Surrogate-model predictions

- orthorhombic disilicon dinitride oxide (Si2N2O) (Cmc21), antisite O on the N sublattice neighboring Cd substituting for Si: ML-HSE06 hybrid DFT association energy (energy cost of separating the pair) for neutral pair from neutral constituents 5.61 eV